Estimates, from a fitted model

ML-estimated band gap [electron volts]
La<sub>3</sub>C<sub>1.8</sub>N<sub>0.2</sub>Br<sub>3</sub>: 1.2
AlNaSTe: 3.3
Fe<sub>0.51</sub>Ga<sub>1.49</sub>O<sub>3</sub>: 2.8
tetragonal Pr<sub>0.73</sub>Lu<sub>0.27</sub>VO<sub>4</sub> [I4<sub>1</sub>/amd]: 3.4
rhombohedral GeLi<sub>2</sub>O<sub>6</sub>Se [R3]: 4.9
Mn<sub>2.34</sub>Cd<sub>0.66</sub>TeO<sub>6</sub>: 2.6
Cu<sub>2</sub>Fe<sub>2</sub>O<sub>5</sub>Se<sub>2</sub>Sr<sub>3</sub>: 1.0
O<sub>4</sub>SZn<sub>3</sub>: 4.0
Co<sub>4</sub>Nb<sub>1.4</sub>Sb<sub>0.6</sub>O<sub>9</sub>: 2.3
GeLa<sub>4</sub>Te<sub>4</sub>: 0.36
Tl<sub>0.98</sub>Cu<sub>0.02</sub>S: 1.1
YHSeO5: 5.0
GaInRb<sub>2</sub>Se<sub>4</sub>: 2.6
Mg<sub>2</sub>NbP<sub>3</sub>: 1.2
AsNiSe<sub>3</sub>: 0.9
CIn<sub>2</sub>OS<sub>6</sub>Tb<sub>2</sub>: 2.3